Estimated by a model fitted to DFT

| crystal | functional | remark | result |
|---|---|---|---|
| tetragonal Pa(101)/hexagonal Hf(0001) | ML-predicted r2SCAN+rVV10 | - | work per unit area to separate the interface into two free surfaces 3.59 J/m2 |
| cubic PtAl(110)/cubic SrTiO3(110) | ML-predicted r2SCAN+rVV10 | this method failed a lab check: work of separation | work per unit area to separate the interface into two free surfaces 1.52 J/m2 |
| hexagonal CuS(0001)/hexagonal Hf2S(0001) | ML-predicted r2SCAN+rVV10 | - | work per unit area to separate the interface into two free surfaces 5.17 J/m2 |
| trigonal ZrTe2(0001)/orthorhombic Cu2CdSiS4(110) | ML-predicted r2SCAN+rVV10 | this method failed a lab check: work of separation | work per unit area to separate the interface into two free surfaces 0.24 J/m2 |
| Pnma K2SO4(100) on Fm-3m NaCl(110) | ML-predicted r2SCAN+rVV10 | - | work per unit area to separate the interface into two free surfaces 0.39 J/m2 |
| cubic Pd(110)/cubic BaMoO3(100) | ML-predicted r2SCAN+rVV10 | - | work per unit area to separate the interface into two free surfaces 2.23 J/m2 |
| Os(0001) deposited on MgB-ended MgB2(10−14) | ML-predicted r2SCAN+rVV10 | this method has passed no lab check, and failed one on pairs that react | reversible work per unit area to separate the interface into two free surfaces 3.43 J/m2 |
| tetragonal Ta3B2(100)/cubic Pt(100) | ML-predicted r2SCAN+rVV10 | - | work per unit area to separate the interface into two free surfaces 6.05 J/m2 |
| hexagonal Sr(0001)/trigonal SrMg2Sb2(10-11) | ML-predicted r2SCAN+rVV10 | this method failed a lab check: work of separation | work per unit area to separate the interface into two free surfaces 0.73 J/m2 |
| cubic ScRh3(100)/tetragonal Zr3Te(110) | ML-predicted r2SCAN+rVV10 | - | work per unit area to separate the interface into two free surfaces 5.63 J/m2 |
| tetragonal Gd2BiO2(103)/orthorhombic Sr2Ta2O7(010) | ML-predicted r2SCAN+rVV10 | this method failed a lab check: work of separation | work per unit area to separate the interface into two free surfaces 0.89 J/m2 |
| cubic YP(100)/hexagonal SrAg5(0001) | ML-predicted r2SCAN+rVV10 | - | work per unit area to separate the interface into two free surfaces 1.29 J/m2 |
| cubic Ho2O3(110)/hexagonal MoSe2(0001) | ML-predicted r2SCAN+rVV10 | - | work per unit area to separate the interface into two free surfaces 0.44 J/m2 |
| rhombohedral Sb2Te2Se(0001)/cubic BeSe(110) | ML-predicted r2SCAN+rVV10 | - | work per unit area to separate the interface into two free surfaces 0.24 J/m2 |
| hexagonal NbSi2(10-10)/cubic AgSbF6(110) | ML-predicted r2SCAN+rVV10 | this method failed a lab check: work of separation | work per unit area to separate the interface into two free surfaces 2.91 J/m2 |
| La(111) on Al2SiO5(001) (andalusite structure) | ML-predicted r2SCAN+rVV10 | this method failed a lab check: a work of adhesion's change between two substrates | reversible work per unit area to separate the interface into two free surfaces 1.78 J/m2 |
| tetragonal BaMoO4(101)/tetragonal Rb2HgO2(110) | ML-predicted r2SCAN+rVV10 | - | work per unit area to separate the interface into two free surfaces 0.66 J/m2 |
| tetragonal HfH2(101)/rhombohedral RbSmO2(10-14) | ML-predicted r2SCAN+rVV10 | this method failed a lab check: work of separation | work per unit area to separate the interface into two free surfaces 0.77 J/m2 |
| orthorhombic Ru2Si(001)/orthorhombic FeAs2(001) | ML-predicted r2SCAN+rVV10 | this method failed a lab check: work of separation | work per unit area to separate the interface into two free surfaces 3.25 J/m2 |
| In(101) deposited on La2SiO5(100) | ML-predicted r2SCAN+rVV10 | this method failed a lab check: a work of adhesion's change between two substrates | reversible work per unit area to separate the interface into two free surfaces 0.73 J/m2 |
| K(110) deposited on SrO-ended SrTiO3(001) | ML-predicted r2SCAN+rVV10 | this method failed a lab check: a work of adhesion's change between two substrates | reversible work per unit area to separate the interface into two free surfaces 0.25 J/m2 |
| tetragonal Pr2O2Te(101)/monoclinic Gd3BiO3(001) | ML-predicted r2SCAN+rVV10 | - | work per unit area to separate the interface into two free surfaces 1.98 J/m2 |
| cubic Bi2Ir2O7(111)/trigonal Ho2O2Se(0001) | ML-predicted r2SCAN+rVV10 | this method failed a lab check: work of separation | work per unit area to separate the interface into two free surfaces 2.12 J/m2 |
| cubic Ge(111)/cubic KMgF3(100) | ML-predicted r2SCAN+rVV10 | - | work per unit area to separate the interface into two free surfaces 0.27 J/m2 |
| cubic TbHg(111)/cubic BeSe(110) | ML-predicted r2SCAN+rVV10 | this method failed a lab check: work of separation | work per unit area to separate the interface into two free surfaces 1.19 J/m2 |
| cubic NdCd(110)/orthorhombic NdRhO3(100) | ML-predicted r2SCAN+rVV10 | this method failed a lab check: work of separation | work per unit area to separate the interface into two free surfaces 3.81 J/m2 |
| hexagonal LaCu2(0001)/monoclinic TaTe2(20-1) | ML-predicted r2SCAN+rVV10 | - | work per unit area to separate the interface into two free surfaces 1.57 J/m2 |
| rhombohedral PtTe(0001)/trigonal SrMg2Sb2(0001) | ML-predicted r2SCAN+rVV10 | this method failed a lab check: work of separation | work per unit area to separate the interface into two free surfaces 0.62 J/m2 |
| orthorhombic BaAu2P4(011)/rhombohedral B(10-11) | ML-predicted r2SCAN+rVV10 | - | work per unit area to separate the interface into two free surfaces 2.01 J/m2 |
| orthorhombic P(010)/cubic Ar(111) | ML-predicted r2SCAN+rVV10 | - | work per unit area to separate the interface into two free surfaces 0.15 J/m2 |
| I4/mmm Y2BiO2(001) on R-3m MoB2(10-14) | ML-predicted r2SCAN+rVV10 | - | work per unit area to separate the interface into two free surfaces 2.52 J/m2 |
| orthorhombic CaAg(001)/cubic TiRe(100) | ML-predicted r2SCAN+rVV10 | - | work per unit area to separate the interface into two free surfaces 2.74 J/m2 |